Source of all values: a machine-learned model estimating the named method's output, not calculations or measurements. Some random noise has been added.

Based on ML-r2SCAN+rVV10, the relaxed interfacial work of separation for a layer of Cu(001) on a substrate of V2C(111) (ζ-Fe2N structure) with C at a dose of 3.4e14 cm^-2 sandwiched between them (remark: this method has passed no lab check, and failed one on pairs that react) is estimated at 3.4 J/m².
Here the segregation energy (dopant energy at the best interface site minus that inside the semiconductor) for one vanadium atom in an interstitial position in the interfacial region of NbB2/Si(110) (remark: an idealized interface) is given by ML-r2SCAN as -1.70 eV.
According to ML-r2SCAN+rVV10, the work of adhesion (energy per area to part the interface into relaxed surfaces, leaving the impurity where the energy is lower) for the Pt3Sn(111)/wolframite-type InTaO4(010) stack with 2.0 atoms of F per square nanometre between the layers (remark: this method failed a lab check: a work of adhesion's change between two substrates) equals 1.13 J/m².
This section concerns the Bi(0001)/W-ended WC(0001) (tungsten carbide structure) interface after the addition of 12.0 atoms of N per square nanometre (remark: this method has passed no lab check, and failed one on pairs that react), whose interfacial work of separation (both surfaces relaxed, impurity retained by the one that binds it more strongly) in ML-r2SCAN+rVV10 is 0.9 J/m².
[ML-HSE06] The neutral-state binding energy for β-Si3N4 with Se on the N sublattice sitting right next to a single Hf interstitial is 0.0 eV.
For the binding energy (neutral pair relative to its separate neutral parts, positive if bound) for an interstitial Ru atom paired with interstitial H at nearest-neighbour distance in SiGe, ordered as zinc blende (the real alloy is random), the ML-HSE06 value is 1.33 eV.
The ML-r2SCAN solute segregation energy (energy with the dopant at its preferred interface site less that with it in the semiconductor) for amorphous HfSiO4 on Si(001) with the Pd interstitial at the interface (remark: an idealized interface; a learned potential made the glass) is about -0.21 eV.
When Cu(111) bonded to trigonal boria-type B2O3(01-11) with 2/3 ML of S in between (remark: not checked against measurements) is treated with ML-r2SCAN, the relaxed separation work is 0.1 J/m2.
For the Zr interstitial paired with the Pt_Si substitutional defect at nearest-neighbour distance in SiC (P63mc), the complex binding energy (sum of the two neutral formation energies minus that of the neutral pair) at the ML-HSE06 level of theory is about 5.2 eV.
The best-site segregation energy that ML-r2SCAN assigns to a single In atom replacing Si sitting between the YS film and the Si(111) surface (remark: an idealized interface) is -0.8 eV.
For the segregation energy per dopant atom of Sb substituting for Ge at the junction of Cu (fcc) and Ge(110) (remark: an idealized interface), ML-r2SCAN yields about -1.44 eV.
ML-r2SCAN puts the interface segregation energy (lowest-energy interface site minus semiconductor bulk site) for Ta at an interstitial site at the junction of Pt (fcc) and Si(001) (remark: an idealized interface) at -2.8 eV.
For a single Cu interstitial at the V3B2/Si(001) interface (remark: an idealized interface), the bulk-to-interface segregation energy expected from ML-r2SCAN is about -2.00 eV.
For a single Nb interstitial in the first coordination shell of one Be atom in place of a host Si atom in silicon (remark: all defects neutral), the pair binding energy expected from ML-HSE06 is about 2.3 eV.
